Estimates from a network trained on simulations for materials that may not exist (not simulated directly)

At the ML-r2SCAN+rVV10 level, C17H9F2NO3Zn [No. 2] shows a m_h* of 10.5 m0.